These calculated values have been blurred a little, so none is exact

Compound; Space group; System; Functional; Remark; Result
monoclinic HfO2; P21/c; In on Hf's site next to Mg on Hf's site; approximate HSE06 hybrid DFT; -; association energy for (In_Hf–Mg_Hf)′′′ from In_Hf′ + Mg_Hf′′ (positive if bound) -0.47 eV
wurtzite GaN; -; S_N-O_N; approximate HSE06 hybrid DFT; -; transition level (0/2+) above E_v 2.68 eV
cubic Sc2O3; -; V_O-Zr_Sc; approximate HSE06 hybrid DFT; -; double donor level (1+/2+) above E_v 3.11 eV
diamond cubic Si; #227; Ga_Si-Au_Si; approximate HSE06 hybrid DFT; -; donor level (0/1+) above E_v -0.18 eV
4H-SiC; #186; C self-interstitial next to a vanadium substitutional on Si; approximate HSE06 hybrid DFT; -; donor ionization energy (0/1+) 2.14 eV
InGaZnO4; P2/m; Mg on Zn's site next to Zn on Ga's site, an ordered alloy; approximate HSE06 hybrid DFT; -; association energy for E_F at midgap (positive if bound) -0.05 eV
alpha-Ge; -; Sn_Ge-S_Ge; approximate HSE06 hybrid DFT; -; association energy for neutral defects (positive if bound) 0.16 eV
BN; P63/mmc; Sb migration by the interstitial mechanism, hexagonal, charge -1; approximate r2SCAN meta-GGA; The lowest form's or the saddle's largest moves, in the smaller cell and then in HSE06, add up to over 0.8 Å, so HSE06's value is less sure; (0 0 1) in-plane migration barrier 0.36 eV
zinc-blende AlAs; -; As-vacancy-assisted migration of As-site Se, doubly negative; approximate HSE06 hybrid DFT; -; migration barrier for 3D percolation 3.04 eV
wurtzite BeO; -; Ni hopping between interstitial positions, net charge 0; approximate r2SCAN meta-GGA; -; (0 0 1) in-plane migration barrier 0.54 eV
monoclinic ZrO2; P21/c; Ga on Zr's site next to Ta on Zr's site; approximate HSE06 hybrid DFT; -; association energy for (Ga_Zr–Ta_Zr)^{×} from Ga_Zr′ + Ta_Zr^{•} (positive if bound) 0.52 eV
beta-Si3N4; P63/m; P on Si's site next to a vacancy of Si; approximate HSE06 hybrid DFT; "the host may rearrange around P_Si–v_Si(+1); P_Si–v_Si can rearrange into a lower defect; v_Si can rearrange into a lower defect"; association energy for E_F at the VBM (positive if bound) 0.6 eV
bixbyite In2O3; -; V_In-Ga_In; approximate HSE06 hybrid DFT; the host may rearrange around Ga_In–v_In(+1); donor ionization energy (0/1+) 1.93 eV
alpha-Al2O3; -; Ti_Al-Si_Al; approximate HSE06 hybrid DFT; -; double acceptor level (2−/1−) above E_v 6.97 eV
wurtzite AlN; -; V_N-V_Al; approximate HSE06 hybrid DFT; -; donor level (0/1+) above E_v 1.64 eV
hcp Ru; -; Ru-vacancy-assisted migration of Ru-site In; approximate r2SCAN meta-GGA; -; migration barrier for 3D percolation 2.45 eV